| Formula | Space group | Method | Result |
|---|---|---|---|
| Ag3 F6 Mn1 | #14 | ML-r²SCAN+U | minimum lattice thermal conductivity 0.57 W/(m K) |
| Be2 K1 O10 P3 | #15 | ML-HSE06 | estimated least direct gap 7.8 eV |
| Y4SiSnRu2 | Fm-3m | ML-r2SCAN | reflectance (550 nm) 46 % |
| RbBiO2 | P21/m | ML-r²SCAN+rVV10 | vibrational free energy (298 K) -14 meV/atom |
| Mn3TeO8 | Cmc21 | ML-HSE06 | reflectance below the gap 0.15 |
| Rh2 Sr3 Zn4 | #12 | ML-r2SCAN | interband ε2 (1.25 eV) 20 |
| BaSrInBi2B | P63/mmc | ML-r2SCAN | density 6.6 g/cm³ |
| Co2 Cu1 S2 Te1 | #148 | ML-r²SCAN+rVV10 | lowest plasmon 19 eV |